# Output of a DFT surrogate for possibly hypothetical materials (not first-principles results)

When SrTiO3(100) on B2 YCu(110) is calculated with ML-r2SCAN+rVV10 (remark: this method failed a lab check), the W_sep is 2.70 J m⁻².
When Lu3Cu5In2O10 (C2/m) is calculated with ML-r²SCAN, the effective mass of electrons is 0.58 m_e.
When Ta2C(01-11) on bcc W(110), lattice match 3 is calculated with ML-r2SCAN+rVV10 (remark: this method failed a lab check), the W_sep is 4.94 J m⁻².
When the Hf(10-10)/monolayer MoSSe (Se side down) junction is calculated with ML-r2SCAN+rVV10 with HSE06 band edges (remark: this method failed a lab check), the E_c − E_F at the interface is 0.87 eV.
When Si at the Ga position in ordered Ga1.5Al0.5O3 (P-1, no. 2) is calculated with ML-HSE (remark: further charges may be stable), the (0/1+) defect level above the top of the valence band is 4.70 eV.
We ran ML-r²SCAN on a (110)-oriented surface of NaSiB6 (Cmce, no. 64) (from the bulk band edges) and found that its valence band maximum below the vacuum level is 4.62 eV.
When the (10-14) surface of Mg2TiSnO6 (R3) (from the bulk band edges) is calculated with ML-r²SCAN, the valence band maximum below the vacuum level is 7.78 eV.
We ran ML-HSE on interstitial Br in RbBeBr3 (C2/m) (remark: further charges may be stable) and found that its (1−/0) defect level above the top of the valence band is 2.05 eV.
We ran ML-BEEF-vdW, on RPBE's structures on the (10-119) surface of Zr2Mo2C3 (R-3m) and found that its BEEF-vdW hydrogen adsorption energy E_ads is -0.80 eV.
We ran ML-GGA-PBEsol on Sb3Ir9OsRh3 (Cmmm) and found that its room-temperature resistivity is 32.3 micro-ohm cm.
When BaAu3Fe2 (P6/mmm, no. 191) is calculated with ML-GGA-PBEsol, the predicted electronic band gap is 0.00 eV.
We ran ML-r2SCAN+rVV10 with HSE06 band edges on Pm-3m NiAl(110) on I4/mmm Ba2ZrS4(001) (remark: this method failed a lab check) and found that its E_c − E_F at the interface is -0.68 eV.
We ran ML-r²SCAN on Ag3CeF7 (Cm, no. 8) and found that its hole effective mass m_h* is 11.9 m_e.
We ran ML-r²SCAN on Rb2Sc(HAsO3)2Cl (C2/c, no. 15) (remark: without LO-TO splitting) and found that its highest-frequency Γ mode without LO–TO splitting is 2998 cm^-1.
We ran ML-r²SCAN on Ba3Ga9Pd7 (P6/mmm) and found that its bulk modulus B_0 is 80 GPa.
When PbZr(BO3)2 (R-3) is calculated with ML-r2SCAN, without spin-orbit coupling, over all directions, the effective mass of electrons is 1.33 m_e.
When the junction between ZnO and InxAl1−xN (x = 0.25), (10−10) orientation, at the in-plane lattice constant of GaN is calculated with ML-HSE06 + spin-orbit coupling (remark: this method failed a lab check), the valence band step from In0.25Al0.75N to ZnO is 0.28 eV.
When Bi and Ag on each other's sites in AgBi3 (Cmcm) (charge: 0) is calculated with ML-r2SCAN+rVV10, the energy cost of swapping two nearby atoms is 0.80 eV.
When the Ni(100)/HgCdTe2(001) [zincblende (100)] interface is calculated with ML-r2SCAN+rVV10 with HSE06 band edges (remark: this method failed a lab check), the E_c − E_F at the interface is -0.28 eV.
We ran ML-r²SCAN on Y2Ni3CoP4 (Cm, no. 8) and found that its plasma frequency ω_p is 2.98 eV.
We ran ML-r²SCAN on a single antimony impurity atom in Pt (Fm-3m, no. 225) and found that its heat of solution with respect to the pure elemental solute is -0.57 eV.
We ran ML-r²SCAN on the (10-10) surface of Co7N9 (P321) and found that its workfunction is 4.86 eV.
We ran ML-r2SCAN+rVV10 with HSE06 band edges on the MoC(10-11)/Bi2O2Se(103) interface (remark: this method failed a lab check) and found that its E_c − E_F at the interface is -0.52 eV.
When Pd(111)/B-ended NbB2(0001) (aluminium diboride structure) is calculated with ML-r2SCAN+rVV10 (remark: this method failed a lab check), the W_sep is 4.04 J m⁻².
When amorphous Ti69Al31 oxide is calculated with ML-r2SCAN+rVV10 (remark: a learned potential made the glass), the mass density is 3.73 g/cm³.
We ran ML-r2SCAN+rVV10 on Cs2KSn2Cl7 (I4/mmm, no. 139) and found that its hole effective mass m_h* is 0.233 m_e.
We ran ML-r2SCAN+rVV10 on monolayer GaTe on As(01-12) and found that its W_ad (unrelaxed) is 0.28 J m⁻².
When a (11-23)-oriented surface of Ca12Nb3B10N5 (R3m, no. 160) is calculated with ML-r²SCAN, the workfunction is 2.95 eV.
When N at the O position in tilasite (CaMg(AsO4)F) is calculated with ML-HSE (remark: further charges may be stable), the (1−/0) defect level above the top of the valence band is 2.92 eV.
When N at the Se position in ordered MgSe0.8125S0.1875 (P6_3/mmc, no. 194) is calculated with ML-r2SCAN with HSE06 band edges (remark: further charges may be stable), the (1−/0) defect level above the top of the valence band is 0.32 eV.
We ran ML-r2SCAN+rVV10 on TaPd2Te3 in bilayer form (remark: this method failed a lab check) and found that its work of separation W_sep is 0.367 J m⁻².
When MgPa2PuO8 (I-4m2, no. 119) is calculated with ML-r²SCAN, the hole effective mass m_h* is 4.6 m_e.